# Learned estimates of DFT results

- C13H9VOS (P21): ML-r2SCAN+rVV10 shifted to the HSE06 gap predicted onset above band gap 0.033 eV
- CsTb(CO3)2 (P-1): ML-r2SCAN shifted to the HSE06 gap (remark: 4f levels left out) predicted onset above band gap 0.457 eV
- K4HgSb2 (R-3m): ML-r2SCAN+rVV10 shifted to the HSE06 gap predicted onset above band gap 0.532 eV
- ZnTiAs2O6 (P-42m): ML-r2SCAN shifted to the HSE06 gap predicted onset above band gap 0.145 eV
- Rb2KRhF6 (Fm-3m): ML-r2SCAN shifted to the HSE06 gap predicted onset above band gap 1.466 eV
- SrV2F12 (C2/c): ML-r2SCAN+U shifted to the HSE06 gap predicted onset above band gap 0.065 eV
- GeBi4Se8O22 (Cm): ML-r2SCAN shifted to the HSE06 gap predicted onset above band gap 0.119 eV
- Cd2TiO4 (Pnma): ML-r2SCAN shifted to the HSE06 gap predicted onset above band gap 0.647 eV
- C2H5Cd2Cl5O8S2 (P-1): ML-r2SCAN+rVV10 shifted to the HSE06 gap predicted onset above band gap 0.172 eV
- KRbSnTe3O12 (R-3m): ML-r2SCAN shifted to the HSE06 gap predicted onset above band gap 0.858 eV
- KMgInP2 (C2/m): ML-r2SCAN+rVV10 shifted to the HSE06 gap predicted onset above band gap 0.082 eV
- C4H13Li5O16As2 (C2/c): ML-r2SCAN+rVV10 shifted to the HSE06 gap predicted onset above band gap 0.214 eV
- Ba3LiBe3Ge4O14 (P-1): ML-r2SCAN shifted to the HSE06 gap predicted onset above band gap 0.300 eV
- Ca2Co(SO3)3 (P-1): ML-r2SCAN+U shifted to the HSE06 gap predicted onset above band gap 0.129 eV
- H6C4SeSN2O (P-1): ML-r2SCAN+rVV10 shifted to the HSE06 gap predicted onset above band gap 0.101 eV
- Li2CdAt4 (I-42m): ML-r2SCAN shifted to the HSE06 gap + spin-orbit coupling predicted onset above band gap 0.018 eV
- AgPaCaS4 (Imma): ML-r2SCAN+rVV10 shifted to the HSE06 gap predicted onset above band gap 0.210 eV
- Ca2UO5 (P21/c): ML-r2SCAN shifted to the HSE06 gap + spin-orbit coupling predicted onset above band gap 0.191 eV
- RbAg2Cl3 (Cmcm): ML-r2SCAN+rVV10 shifted to the HSE06 gap predicted onset above band gap 0.450 eV
- BiCuO3 (P2_1/c): ML-r2SCAN shifted to the HSE06 gap predicted onset above band gap 0.141 eV
- C4Cl16B2N2 (P-1): ML-r2SCAN+rVV10 shifted to the HSE06 gap predicted onset above band gap 0.099 eV
- KCrF4 (C2/c): ML-r2SCAN+U shifted to the HSE06 gap predicted onset above band gap 0.470 eV
- Ga4CaSe7 (Pc): ML-r2SCAN+rVV10 shifted to the HSE06 gap predicted onset above band gap 0.141 eV
- Rb2AgIrCl6 (R-3): ML-r2SCAN+rVV10 shifted to the HSE06 gap predicted onset above band gap 0.586 eV
- C6H14F4N2O2Zr (P-1): ML-r2SCAN+rVV10 shifted to the HSE06 gap predicted onset above band gap 0.050 eV
- Mg(CH3)(N3)2 (P-1): ML-r2SCAN+rVV10 shifted to the HSE06 gap predicted onset above band gap 0.100 eV
- MgIn2F4 (C2/c): ML-r2SCAN shifted to the HSE06 gap predicted onset above band gap 0.475 eV
- PrY7V8O32 (I-4): ML-r2SCAN shifted to the HSE06 gap (remark: 4f levels left out) predicted onset above band gap 0.139 eV
- ordered Sr0.5Ca0.5TcF6 (R-3): ML-r2SCAN shifted to the HSE06 gap predicted onset above band gap 0.052 eV
- GdBi2O4I (P4/mmm): ML-r2SCAN shifted to the HSE06 gap predicted onset above band gap 0.492 eV
- LaIn2AmO6 (Imm2): ML-r2SCAN shifted to the HSE06 gap predicted onset above band gap 0.093 eV
- PdSb10N2H10O6 (P-1): ML-r2SCAN+rVV10 shifted to the HSE06 gap predicted onset above band gap 0.241 eV